| crystal | space group | theory | surface energy [J/m²] |
|---|---|---|---|
| orthorhombic Sr8Pd23PO32(121) | Imm2 | ML-r²SCAN | 1.5 |
| monoclinic Zn8WTe7O32(021) | C2 | ML-r²SCAN | 0.9 |